formula	space group	theory	result
WSnO4	Ama2, #40	ML-r2SCANh	estimated E_gap 2.41 eV
Cr4Ba6Te3S9	P4122, #91	ML-HSE06 with spin-orbit coupling where it matters, averaged at 300 K, over all directions	HSE06 mean hole effective mass mh* 1.61 m₀